Predictions of a model fitted to DFT for real and hypothetical materials (not first-principles results)

V2ZrRh in Pmm2 | ML-DFT-r2SCAN | enthalpy of formation: -0.3 eV/atom
K3Li3Sc2Te6 in P-1 | ML-DFT-HSE06 | predicted VBM–CBM gap: 2.1 eV
Zn2AsF in Pna21 | ML-DFT-r2SCAN | hole effective mass m_h*: 0.7 m₀
Pd (palladium) in Fm-3m, dilute Te dopant | ML-DFT-r2SCAN | solution energy E_sol (elemental solute reference): -0.8 eV
Mg2Pd4GaSn in P4/mmm | ML-DFT-r2SCAN | free-carrier plasma frequency: 7.1 eV
GeSb4S8(100) surface in F-43m, from the bulk band edges | ML-DFT-HSE06 | ionization potential: 5.6 eV
crystalline Zr3TiN4 on amorphous HfO2 | ML-DFT-r2SCAN (remark: a learned potential made the glass; this method failed a lab check) | effective work function: 3.5 eV
amorphous Ge59Sb10Se31 | ML-r²SCAN+rVV10 (remark: a learned potential made the glass) | formation energy E_f: 0.0 eV/atom